compound & theory & remark & predicted Tauc gap [eV] \\
\hline
Nb₅Se₆₈S₂₇ glass & ML-r²SCAN with HSE06's shift & a learned potential made the glass; this method failed a lab check & 1.50 \\
Zr₀.₃₄La₀.₃₃Si₀.₁₈Hf₀.₁₅O₀.₈₂₄N₀.₆₇₄ glass & ML-r²SCAN with HSE06's shift & a learned potential made the glass; this method failed a lab check & 3.38 \\
amorphous Lu66Al23Ca11 oxynitride with 42% N & ML-r²SCAN with HSE06's shift & a learned potential made the glass; this method failed a lab check & 3.39 \\
57.1SiO₂–27.9Y₂O₃–15Al₂O₃ glass (mol%) & ML-r²SCAN with HSE06's shift & a learned potential made the glass; this method failed a lab check & 6.27 \\
68.1SiO₂–27.2GeO₂–4.7B₂O₃ glass (mol%) & ML-r²SCAN with HSE06's shift & a learned potential made the glass; this method failed a lab check & 6.10 \\
Te₃₈Ge₆Se₅₆ glass & ML-r²SCAN with HSE06's shift & a learned potential made the glass; this method failed a lab check & 0.92 \\
Si₂₂Se₅₄Te₂₄ glass & ML-r²SCAN with HSE06's shift & a learned potential made the glass; this method failed a lab check & 1.31 \\
84Ga₂O₃–16La₂O₃ glass (mol%) & ML-r²SCAN with HSE06's shift & a learned potential made the glass; this method failed a lab check & 3.96 \\
amorphous Al52Sb28Zn20 oxide & ML-r²SCAN with HSE06's shift & a learned potential made the glass; this method failed a lab check & 3.55 \\
41.8Nb₂O₅–58.2TiO₂ glass (mol%) & ML-r²SCAN with HSE06's shift & a learned potential made the glass; this method failed a lab check & 4.09 \\
As₇Li₁₄Te₇₉ glass & ML-r²SCAN with HSE06's shift & a learned potential made the glass; this method failed a lab check & 0.67 \\
amorphous Ta71W29 oxide & ML-r²SCAN with HSE06's shift & a learned potential made the glass; this method failed a lab check & 4.19 \\